Estimated by a model fitted to DFT

Q: What does ML-r2SCAN+rVV10 give for an Ag(111)/NbRh₃(100) junction?
A: The ideal work of separation is 3.18 J m⁻².

Q: What does ML-r2SCAN+rVV10 give for a NbPd₃(001)/TaB₂(0001) junction?
A: The ideal work of separation is 5.44 J m⁻².

Task: estimate the ML-r2SCAN+rVV10 result for a TiRe(111)/Y₄C₅(010) junction.
Answer: ideal work of separation 4.67 J m⁻²

Task: estimate the ML-r2SCAN+rVV10 result for a Ti₃AlC₂(0001)/cubic NbN(100) junction.
Answer: ideal work of separation 3.58 J m⁻²

Q: What does ML-r2SCAN+rVV10 give for P4/mmm TaRu(101) on Pmmn Cu3Al(100)?
A: The ideal work of separation is 3.99 J m⁻².

Q: What does ML-r2SCAN+rVV10 give for a PdCoO₂(01-12)/Pb(100) junction?
A: The ideal work of separation is 1.3 J m⁻².

Task: estimate the ML-r2SCAN+rVV10 result for a Gd₂BiO₂(001)/ZrS(001) junction.
Answer: ideal work of separation 1.66 J m⁻²

Task: estimate the ML-r2SCAN+rVV10 result for Fm-3m Th(111) on Fddd TiGe2(111).
Answer: ideal work of separation 2.78 J m⁻²

Task: estimate the ML-r2SCAN+rVV10 result for a fcc Co(100)/TbAs(100) junction.
Answer: ideal work of separation 2.47 J m⁻²

Q: What does ML-r2SCAN+rVV10 give for Cmmm Ta5B6(010) on Fm-3m Mg2Sn(110) (remark: this method failed a lab check: work of separation)?
A: The ideal work of separation is 2.39 J m⁻².

Q: What does ML-r2SCAN+rVV10 give for a CaF₂(111)/Nb₂O₅(100) junction?
A: The ideal work of separation is 0.59 J m⁻².

Q: What does ML-r2SCAN+rVV10 give for a Cu₂HgGeS₄(110)/ZrCoBi(110) junction?
A: The ideal work of separation is 1.92 J m⁻².